Estimates, from a fitted model

For each compound: ML-estimated band gap energy [eV]; ML-estimated formation enthalpy [eV/atom]; ML-estimated Debye temperature [K]; ML-estimated melting point T_m [K]; ML-estimated room-temperature thermal conductivity [W/m·K]
Fe1.5As3.5S7 | 1.29, -0.29, 251, 780, 2.1
Rb2Se8Si3Zn | 3.03, -0.9, 182, 950, 0.75
Dy4Au2O9 | 2.37, -2.7, 342, 2000, 2.8
Sm6V2Cu3Se4O25 | 2.58, -2.4, 362, 1400, 1.6
Ni0.97Mg0.03Re2O8 | 3.23, -1.6, 274, 1200, 3.2
RbYZnSe3 | 2.52, -1.6, 199, 1400, 1.2
HgBr1.9Cl0.1 | 3.32, -0.60, 101, 530, 0.44
K2Lu2ZnCd5Te10 | 1.61, -0.9, 150, 1200, 0.62
CuTi0.8Sn1.2S4 | 0.59, -0.8, 281, 1100, 0.9
Mg0.97Ga1.9Er0.08O4 | 5.35, -2.6, 600, 2100, 9
tetragonal NdYS2O (P4/nmm) | 2.58, -2.9, 324, 1900, 1.8
cubic GaV3.9Nb0.1Se8 (F-43m) | 0.18, -0.9, 288, 1400, 2.0
Pb15Ge0.1Ti0.9O17 | 2.50, -1.3, 184, 1000, 1.3
Ca0.99Sr0.01CO3 | 7.00, -2.5, 497, 1300, 2.0
Bi0.04Te0.06Pb0.98Se0.9016Gd0.0784 | 0.44, -0.58, 171, 1200, 0.67
Li2AgH2Cl | 3.55, -0.76, 304, 690, 1.7
Ba0.3Sr0.7F2 | 10.44, -4.2, 337, 1600, 3.4
Na7Fe2HS7 | 1.94, -1.1, 272, 950, 1.7
orthorhombic LaSe0.92S0.08Cl (Pnma) | 2.70, -2.5, 252, 1500, 1.2
Cs2LiYI6 | 4.14, -1.7, 120, 920, 0.44
Li0.97Cs0.03Cl | 9.05, -2.1, 383, 840, 2.6
MgSi6AgN9 | 4.83, -1.2, 783, 1900, 8
K2HfSnSe4 | 1.49, -1.3, 192, 1300, 0.70
In0.48Ga0.52As | 0.78, -0.34, 279, 1200, 10